Predictions of a model fitted to DFT for real and hypothetical materials

Ni9Si5 (space group P63/m, #176), (11-20) surface plane
functional: ML-r2SCAN
E_vac − EF: 4.9 eV

Sc23Sr6 (space group Fm-3m, #225)
functional: ML-r2SCAN
bulk resistivity at room temperature: 178 μΩ-cm

germanium–Si0.8Ga0.2O1.9 interface
functional: ML-r2SCAN with hybrid band edges
remark: a learned potential made the glass; this method failed a lab check
conduction band offset of Si0.8Ga0.2O1.9 with respect to Ge: 3.5 eV

Pt3Zn deposited on germanium (110)
functional: ML-r2SCAN
γ_int: -0.4 J/m²

In0.5Al0.5As0.875P0.125/In0.25Al0.5625Ga0.1875As on InP(001)
functional: ML-HSE06 + spin-orbit coupling
remark: this method failed a lab check
conduction band offset of In0.25Al0.5625Ga0.1875As with respect to In0.5Al0.5As0.875P0.125: 0.1 eV

Np3SbTe2 (space group C2/c, #15), neutral vacancy on the Te sublattice, Te-rich
functional: ML-r2SCAN+rVV10
formation enthalpy: 4.3 eV

KBa2Pd8 (space group P3m1)
functional: ML-r2SCAN
estimated E_gap: 0.0 eV

hexagonal molybdenum disulfide (0001)/cubic beryllium sulfide (110)
functional: ML-r2SCAN+rVV10 with HSE06 band edges
valence band offset of MoS2 with respect to BeS: 1.5 eV